Estimates only: a machine-learned model predicted what each named method would give, and no value below is a calculation or measurement. Some random noise has been added.

Using ML-predicted HSE06, we find that the binding energy of the complex (neutral pair from neutral constituents, positive means attraction) for a pair made of Ba on the Ge site and Sc on the Ge site (Ba_Ge–Sc_Ge) in zincblende Si0.5Ge0.5 (#216, an ordered alloy) is 1.79 eV.
For reference, the ML-predicted r²SCAN segregation energy (final minus initial energy as the dopant leaves the semiconductor interior for the best interface site) for one Sb atom in place of a host Ge atom at the buried interface of Zr₅Si₃-covered Ge (110) (remark: an idealized interface) is -1.4 eV.
The short answer is that the ML-predicted HSE06 binding energy (positive if they attract) (between neutral defects) for the Ag interstitial next to the Zn interstitial (Ag$_\text{i}$–Zn$_\text{i}$) in bromellite (beryllium oxide) is 0.39 eV.
The short answer is that the ML-predicted HSE06 defect-pair binding energy (all species neutral, positive for attraction) for the first-neighbour pair formed by the Cu-on-W substitution and an added Fe atom on top of the layer in monolayer WS₂ is about 4.3 eV.
The table lists the ML-predicted HSE06 Eb (neutral defects, positive = bound) for interstitial Cl adjacent to Cl incorporated on the O sublattice in cubic scandium(III) oxide (Ia-3) as 3.66 eV.
The table lists the ML-predicted HSE06 complex binding energy for neutral defects (positive = bound) for Ge on In's site next to Sb on In's site in CuAu-I ordered InGaAs2 (P-4m2, an ordered alloy) as 0.0 eV.
Next is the Co interstitial neighboring the Ru interstitial (Coᵢ–Ruᵢ) in silicon, where ML-predicted HSE06 puts the association energy (neutral defects, energy cost of separating the pair) at 1.2 eV.
Going by ML-predicted r²SCAN, the relaxed interfacial work of separation for the Al₃Sc (111)/YOF (0001) interface after the addition of an amount of O equivalent to 3/4 ML (remark: not checked against measurements) should be 0.81 J/m^2.
Entry for the ZrC/Si (111) heterointerface hosting the Ru_i defect (remark: an idealized interface): ML-predicted r²SCAN segregation energy = -2.14 eV.
The ML-predicted r²SCAN minimum segregation energy (interface minus semiconductor interior, at the most favourable site) for Y₀.₈Ta₀.₂O₁.₇ on SiGe₃ (001) with the C interstitial at the interface (remark: an idealized interface; a learned potential made the glass) is -0.28 eV.
